Estimates for ideal, clean interfaces

We ran estimated r2SCAN+rVV10 on the P6_3/mmc Ti(10-10)/Pm-3m SrTl(110) interface and found that its work of separation W_sep is 2.1 J m-2. When the Fm-3m MgO(100)/F-43m InSb(100) interface is calculated with estimated r2SCAN+rVV10, the work of separation W_sep is 0.42 J m-2. When the Im-3m Ta(110)/Pmmn Ag3Sn(021) interface is calculated with estimated r2SCAN+rVV10, the work of separation W_sep is 2.9 J m-2. When the Imm2 Cu2GeTe3(010)/Pbcn W2C(010) interface is calculated with estimated r2SCAN+rVV10, the work of separation W_sep is 2.39 J m-2. We ran estimated r2SCAN+rVV10 on the P-6m2 TaN(10-10)/Fm-3m SrSe(100) interface (remark: this method failed a lab check: work of separation) and found that its work of separation W_sep is 0.6 J m-2. We ran estimated r2SCAN+rVV10 on a La(111)/Mg-terminated KMgF3(001) stack (remark: this method failed a lab check: a work of adhesion's change between two substrates) and found that its work of separation W_sep is 0.62 J m-2. We ran estimated r2SCAN+rVV10 on the Fm-3m Pd(100)/P4_2/mnm MoO2(001) interface and found that its work of separation W_sep is 2.13 J m-2. We ran estimated r2SCAN+rVV10 on the Pnma SrGd2O4(001)/Fd-3m Y2Ti2O7(110) interface and found that its work of separation W_sep is 1.41 J m-2. We ran estimated r2SCAN+rVV10 on Pm-3m RuAl(110) on I4/mmm ZrH2(101) and found that its work of separation W_sep is 3.37 J m-2. When the Im-3m Nb(100)/P-62m CaP(10-10) interface is calculated with estimated r2SCAN+rVV10 (remark: this method failed a lab check: work of separation), the work of separation W_sep is 2.39 J m-2. When the Ibam V6Si5(011)/I4/mmm Ba4As2O(110) interface is calculated with estimated r2SCAN+rVV10 (remark: this method failed a lab check: work of separation), the work of separation W_sep is 1.41 J m-2. We ran estimated r2SCAN+rVV10 on the Pbcn FeAl3Si2(001)/Pm-3m NbO(100) interface and found that its work of separation W_sep is 3.75 J m-2. When the Im-3m Ta(100)/P6_1 In2Se3(10-10) interface is calculated with estimated r2SCAN+rVV10 (remark: this method failed a lab check: work of separation), the work of separation W_sep is 2.83 J m-2. When the Fm-3m Cu(100)/C222_1 BaNb2O6(021) interface is calculated with estimated r2SCAN+rVV10 (remark: this method failed a lab check: work of separation), the work of separation W_sep is 0.69 J m-2. When the R-3m Bi(01-15)/Fm-3m TiC(100) interface is calculated with estimated r2SCAN+rVV10, the work of separation W_sep is 0.9 J m-2. When the Pm-3m Sc3InN(100)/Fm-3m Pt(110) interface is calculated with estimated r2SCAN+rVV10, the work of separation W_sep is 4.83 J m-2. We ran estimated r2SCAN+rVV10 on the I4/mcm W5Si3(101)/P4/mmm CoPt(101) interface and found that its work of separation W_sep is 4.32 J m-2. We ran estimated r2SCAN+rVV10 on the F-43m AlSb(111)B/Pnma SnS(100) interface and found that its work of separation W_sep is 0.64 J m-2. We ran estimated r2SCAN+rVV10 on Fm-3m Cs2TeCl6(110) on Fm-3m CaF2(110) and found that its work of separation W_sep is 0.2 J m-2. When TiAl(101) on Al2SiO5(101) (andalusite structure) is calculated with estimated r2SCAN+rVV10 (remark: this method failed a lab check: a work of adhesion's change between two substrates), the work of separation W_sep is 1.22 J m-2. We ran estimated r2SCAN+rVV10 on the Fm-3m Ir(111)/P4mm BaTiO3(210) interface (remark: this method failed a lab check: work of separation) and found that its work of separation W_sep is 1.61 J m-2. We ran estimated r2SCAN+rVV10 on the P2_1/c MoO2(10-1)/C2/m Pt3Si(11-1) interface and found that its work of separation W_sep is 1.99 J m-2. We ran estimated r2SCAN+rVV10 on the Pnma LaRhO3(100)/Pm-3m ScF3(110) interface and found that its work of separation W_sep is 2.19 J m-2. When the C2/m Ti8Se3(001)/P4/mmm FePt(100) interface is calculated with estimated r2SCAN+rVV10, the work of separation W_sep is 4.18 J m-2. When the Fm-3m Au(110)/P6_3/mmc Sr(0001) interface is calculated with estimated r2SCAN+rVV10, the work of separation W_sep is 2.63 J m-2. When the Fm-3m TaN(100)/R-3m Sb(0001) interface is calculated with estimated r2SCAN+rVV10, the work of separation W_sep is 1.15 J m-2. We ran estimated r2SCAN+rVV10 on the Fddd Sc2Se3(001)/R-3 TiNb3O6(10-11) interface and found that its work of separation W_sep is 1.16 J m-2. We ran estimated r2SCAN+rVV10 on the Pm-3m KZnF3(110)/Pmc2_1 ScAlN2(110) [wurtzite (10-10)] interface and found that its work of separation W_sep is 1.53 J m-2. We ran estimated r2SCAN+rVV10 on the Pm-3m SmRh(111)/P6_3/mmc MoTe2(0001) interface (remark: this method failed a lab check: work of separation) and found that its work of separation W_sep is 1.36 J m-2. When the Fm-3m Rh2P(111)/Cmcm BaZnOS(001) interface is calculated with estimated r2SCAN+rVV10 (remark: this method failed a lab check: work of separation), the work of separation W_sep is 0.82 J m-2. When R32 Ni3Se2(01-12) on Fm-3m TiN(100) is calculated with estimated r2SCAN+rVV10, the work of separation W_sep is 0.78 J m-2. We ran estimated r2SCAN+rVV10 on F-43m ZnS(100) on Pnma Sr2Sn(001) and found that its work of separation W_sep is 1.32 J m-2.